interface of La<sub>x</sub>Bi<sub>1−x</sub>YO<sub>3</sub> (x = 0.5) with LaAl<sub>x</sub>Lu<sub>1−x</sub>O<sub>3</sub> (x = 0.75) on a (001) BaTiO<sub>3</sub> substrate; an ML model of a dielectric-dependent hybrid with spin–orbit coupling (remark: this method failed a lab check); conduction band discontinuity ΔE<sub>c</sub> (positive if higher in the second layer): 1.23 eV
interface of β-(Al<sub>x</sub>Ga<sub>1−x</sub>)<sub>2</sub>O<sub>3</sub> (x = 0.75) with β-(In<sub>x</sub>Ga<sub>1−x</sub>)<sub>2</sub>O<sub>3</sub> (x = 0.25) on a (010) β-In<sub>0.25</sub>Ga<sub>1.75</sub>O<sub>3</sub> substrate; an ML model of a dielectric-dependent hybrid with spin–orbit coupling (remark: this method failed a lab check); conduction band discontinuity ΔE<sub>c</sub> (positive if higher in the second layer): -1.79 eV
interface of SrHfO<sub>3</sub> with BaZr<sub>x</sub>Ti<sub>1−x</sub>O<sub>3</sub> (x = 0.25) on a (001) LaInO<sub>3</sub> substrate; an ML model of a dielectric-dependent hybrid with spin–orbit coupling (remark: this method failed a lab check); conduction band discontinuity ΔE<sub>c</sub> (positive if higher in the second layer): -2.46 eV
interface of KTaO<sub>3</sub> with CaSn<sub>x</sub>Ge<sub>1−x</sub>O<sub>3</sub> (x = 0.5) on a (001) Ca<sub>0.5</sub>Pb<sub>0.5</sub>SnO<sub>3</sub> substrate; an ML model of a dielectric-dependent hybrid with spin–orbit coupling (remark: this method failed a lab check); conduction band discontinuity ΔE<sub>c</sub> (positive if higher in the second layer): 0.10 eV
Ba0.5Sr0.5ZrO3/SrZrO3 on PrScO3(001); an ML model of a dielectric-dependent hybrid with spin–orbit coupling (remark: this method failed a lab check); conduction band discontinuity ΔE<sub>c</sub> (positive if higher in the second layer): 0.30 eV
SrZr0.75Sn0.25O3/BaZr0.25Sn0.75O3 on PbHfO3(001); an ML model of a dielectric-dependent hybrid with spin–orbit coupling (remark: this method failed a lab check); conduction band discontinuity ΔE<sub>c</sub> (positive if higher in the second layer): -1.54 eV
interface of β-Al<sub>x</sub>In<sub>1−x</sub>GaO<sub>3</sub> (x = 0.5) with β-Al<sub>0.25</sub>In<sub>0.25</sub>Ga<sub>1.5</sub>O<sub>3</sub> on a (−201) β-AlIn<sub>0.25</sub>Ga<sub>0.75</sub>O<sub>3</sub> substrate; an ML model of a dielectric-dependent hybrid with spin–orbit coupling (remark: this method failed a lab check); conduction band discontinuity ΔE<sub>c</sub> (positive if higher in the second layer): 0.02 eV
Ba0.5Ca0.5Hf0.25Ti0.75O3/AgNbO3 on Sr0.5Pb0.5ZrO3(001); an ML model of a dielectric-dependent hybrid with spin–orbit coupling (remark: this method failed a lab check); conduction band discontinuity ΔE<sub>c</sub> (positive if higher in the second layer): -0.57 eV